A fitted model's guesses.

[ML-r2SCAN+rVV10] platinum(111) deposited on Sn-terminated titanium tin carbide (0001) (211 MAX type) (remark: this method failed a lab check): work of separation = 3.37 J/m²
[ML-r2SCAN meta-GGA] Zn2CoNi12Te4 (I-4m2): predicted band gap = 0.00 eV
[ML-r2SCAN meta-GGA] hexagonal ScRhGa (P-62m): shear modulus = 39.2 GPa
[ML-r2SCAN meta-GGA] orthorhombic Sc2Hf2O7 (P212121): hole mass = 6.7 m_e